Surrogate-model predictions

MoO3(100) covered by La(111); ML-r2SCAN+rVV10 (remark: this method failed a lab check: a work of adhesion's change between two substrates); ideal work of separation (W_sep) 4.8 J/m^2